Crystal; Space group; System; Method; Result
Lu7Ni2Te2; Imm2; -; ML-r²SCAN; unscreened plasma energy of free electrons 2.17 eV
VWB; Cmcm; -; ML-r²SCAN; interband ε2 (1.5 eV) 29.9
BaAgScS3; Pnma; at 300 K; ML-r²SCAN; four phonon percent of heat carrying phonons scattering 10.2
Rb2PdF4; P4/mmm; -; ML-r²SCAN+rVV10; hole mass (along c) 11.0 m_e
Ca2CrPt; P4/nmm; -; ML-r²SCAN; daylight through a 10 nm film 37.9 %
Nb3N2Se2; C2/m; -; ML-r²SCAN; volume 15.6 Å³ per atom
CsSi; P1; -; ML-r²SCAN shifted to the HSE06 gap; birefringence at 589 nm 0.244
GeAs7Pd32Au8; Cc; -; ML-r²SCAN; permittivity at 633 nm (ε2) 19.7
AuSb4Se7; P-6m2; -; ML-r²SCAN+rVV10; plasmonic quality −ε1/ε2 at 633 nm 0.00
YZr2Pd9; P4/mmm; -; ML-r²SCAN; permittivity at 633 nm (ε1) 24.5
CaCdVO3Te; P1; -; ML-r²SCAN; magnetisation 0.087 T
PbLa2O4; Pnma; -; ML-r²SCAN; vibrational free energy (50 K) 42.1 meV/atom